formula & method & remark & work of separation [J/m²] \\
\hline
Mo$_{2}$C(010) (Pbcn) on Pb$_{2}$O$_{3}$(100) (P2$_{1}$/c) & ML-r2SCAN+rVV10 & this method failed a lab check & 3.00 \\
HfRu(100) (Pm$\bar{3}$m) on HoAs(100) (Fm$\bar{3}$m) & ML-r2SCAN+rVV10 & this method failed a lab check & 2.86 \\
Zn(0001) (P6$_{3}$/mmc) on SnO$_{2}$(100) (P4$_{2}$/mnm), coincidence cell 2 & ML-r2SCAN+rVV10 & this method failed a lab check & 0.81 \\
P-3m1 HfSe2(0001) on R3c LiTaO3(11-20) & ML-r2SCAN+rVV10 & this method failed a lab check & 0.33 \\